Machine-learning estimates, not calculations

Formula  Space group  System  Method  Result
monoclinic hafnium oxide  -  Li–P defect pair (Li_i–P_O)  ML-HSE06  binding energy (positive means attraction) for E_F = E_v + E_g/2 0.49 eV
fluorite-type calcium fluoride  -  migration of the Te_F–V_F pair, doubly positive  estimated HSE06  migration barrier 2.35 eV
quartz (silica)  P3221, trigonal  Sc–Re defect pair (Sc_Si–Re_Si)  surrogate HSE06  binding energy (positive means attraction) for (Re_Si-Sc_Si) (q = +1) from Re_Si (q = +2) + Sc_Si (q = -1) 2.11 eV
beta-gallium oxide  -  Ni–S defect pair (Ni_i–S_O)  surrogate HSE06  binding energy (positive means attraction) for (S_O-Ni_i) (q = +1) from S_O (q = 0) + Ni_i (q = +1) 0.11 eV